Estimates for ideal, clean interfaces

Compound & Theory & Remark & Work of separation per unit area [J/m^2] \\
\hline
Cu3NbSe4(100) with a NbC(100) overlayer & ML-predicted r2SCAN+rVV10 & this method failed a lab check: work of separation & 1.02 \\
P63/mmc C(0001) on I4/mcm Ta5Ge3(101) & ML-predicted r2SCAN+rVV10 & - & 1.07 \\